Machine-learning estimates for real and hypothetical materials (not first-principles results)

When Cu4 O5 Pd1 (space group P4₂/m) is calculated with ML-r²SCAN, quasi-harmonic to first order, the average linear CTE at room temperature (r2SCAN) is 5.4 ppm/K. When Bi2 Sn1 (space group Pa3̄) is calculated with ML-r²SCAN+rVV10, quasi-harmonic to first order, the average linear CTE at room temperature (r2SCAN) is 13.8 ppm/K. We ran ML-DFT-r2SCAN on Ru3 Ti1 (space group P6̄m2) and found that its mean linear CTE at room temperature is 7.8 ppm/K. When calcium orthosilicate (space group Fd3̄m) is calculated with ML-r²SCAN, quasi-harmonic to first order, the average linear CTE at room temperature (r2SCAN) is 8.7 ppm/K. We ran ML-r²SCAN, quasi-harmonic to first order on Rb5PaO5 (space group C2/c) and found that its average linear CTE at room temperature (r2SCAN) is 18.0 ppm/K. When Pt1 Sr2 (space group P2/m) is calculated with ML-DFT-r2SCAN, the mean linear CTE at room temperature is 14.3 ppm/K. When TbMnGe (space group Pnma) is calculated with ML-DFT-r2SCAN, the mean linear CTE at room temperature is 12.0 ppm/K. We ran ML-r²SCAN, quasi-harmonic to first order on Cd4BeO5 (space group I-4) and found that its average linear CTE at room temperature (r2SCAN) is 4.6 ppm/K.